Crystal & Space group & Theory & E_form [eV atom⁻¹] \\
\hline
tetragonal NiPt8 & I4/mmm & ML-r2SCAN meta-GGA & -0.05 \\